Compound	Symmetry	Case	Method	Remark	Result
IrSe2F	C2/m	-	ML-r²SCAN	-	G-modulus 34 GPa
Na2Po7GeAu2O20	P-1	neutral missing O atom, O-rich	ML-r²SCAN	-	formation enthalpy 1.6 eV
YNb2C5N10	P21/m	-	ML-r²SCAN	-	predicted bandgap 0.0 eV
Ba4LaTe2Se3	P-6m2	-	ML-PBEsol	-	bulk resistivity at room temperature 61 μΩ-cm
NaTlPuBr6	P-42m	-	ML-HSE06	-	predicted bandgap 1.5 eV
Si-terminated RuSi (111) covered by Ir (111)	-	-	ML-r2SCAN+rVV10	this method failed a lab check	work of interfacial separation per unit area 3.9 J/m^2
NbRh/Ge (001) interface	-	-	ML-r²SCAN	-	specific interface energy γ_i 0.4 J/m^2
K2Y2PtTiO8	P21	neutral missing O atom, O-rich	ML-r²SCAN	-	formation enthalpy 2.7 eV
TbNS	Pnma	S diffusion via vacancies, path: the easiest	ML-r2SCAN on a learned potential's paths	-	activation barrier for hopping 1.5 eV
KBO2	I-42d	B interstitial	ML-DD-RSH-CAM	further charges may be stable	ε(−/0) − E_v 6.5 eV
ordered Sc0.25Ga0.75N	Cm	Cu dopant on a Ga site	ML-r2SCAN with HSE06 band edges	further charges may be stable	ε(−/0) − E_v 1.6 eV
Mo2Si	P-6m2	(10-12) surface	ML-r2SCAN+rVV10	-	vacuum work function 4.3 eV